Wherever a method is named below, the value is a machine-learned estimate of what it would give, not a calculation or measurement. Some random noise has been added.

Method: estimated HSE06; property: overall cluster binding energy (all species neutral, positive when more stable than the fully separated parts); structure: a vacancy whose nearest neighbours include one Mg and one P in diamond-cubic Ge (Fd-3m); value: 3.36 eV.
Estimated HSE06 puts the complex binding energy (positive = bound) for neutral defects for a pair made of phosphorus at the oxygen position and carbon at the oxygen position in tetragonal SrTiO₃ (I4/mcm) at 2.8 eV.
Within the estimated r2SCAN approximation, the interfacial segregation energy (energy at the preferred interface site, taking the semiconductor interior as zero) for the Te_Si substitutional defect at the YGa$_{6}$ (relaxed from COD 1523759)/Si(111) interface (remark: an idealized interface) takes the value -2.30 eV.
Entry for the Be_Zn-Au_Zn associate in zinc blende ZnTe: estimated HSE06 association energy (neutral defects, isolated defects minus complex) = 0.7 eV.
The estimated r2SCAN solute segregation energy (energy with the dopant at its preferred interface site less that with it in the semiconductor) for one carbon atom in place of a host Si atom located at the Si(001)/HfGe$_{2}$ boundary (remark: an idealized interface) is -0.12 eV.
The short answer is that the estimated HSE06 pairing energy (neutral defects, > 0 is attractive) for a Ru_{Ge}-Mo_{i} pair in diamond-cubic Ge (Fd-3m, cubic) is about 1.6 eV.
Estimated r2SCAN puts the relaxed work of separation (impurity left on the energetically preferred surface) for the Nb(110)/TiO2-terminated BaTiO$_{3}$(001) (cubic perovskite structure) boundary decorated with zirconium at an areal density of 8.4 nm^-2 (remark: not checked against measurements) at about 2.62 J m-2.
In the estimated HSE06 description of a cluster of two Bi substituted next to a vacancy in diamond-cubic Ge with the O_i defect attached (remark: all defects neutral), the binding energy of the added interstitial is 1.72 eV.
System: Au on Si's site next to interstitial Fe in HfSiO4 (I41/amd); functional: estimated HSE06; complex binding energy (positive if bound) for neutral pair from neutral constituents: 5.6 eV.
In estimated r2SCAN, the best-site segregation energy (interface minus semiconductor interior) associated with zinc substituting for Si at the SiGe(110) face beneath a layer of ScSi (remark: an idealized interface) is -0.7 eV.
If estimated r2SCAN is used for VSi$_{2}$ (CrSi2 type) on Ge(111) with bismuth at a site normally held by Ge at the interface (remark: an idealized interface), the resulting bulk-to-interface segregation energy is -1.00 eV.
The estimated HSE06 prediction for the attachment energy (one extra neutral interstitial joining a neutral cluster, positive if bound) of the complex formed when interstitial fluorine joins a vacancy with one Sb on neighbouring lattice sites in Si is about 2.7 eV.
Entry for a defect pair of a F dopant on an O site and a P dopant on an O site in C-type Sc2O3: estimated HSE06 pair binding energy for neutral defects (positive if bound) = 3.0 eV.
Based on estimated HSE06, the complex binding energy (neutral pair from neutral constituents, positive means attraction) for a Br(Si)-Sc(Si) pair in zinc-blende SiGe (ordered mixed crystal) is estimated at about 1.37 eV.
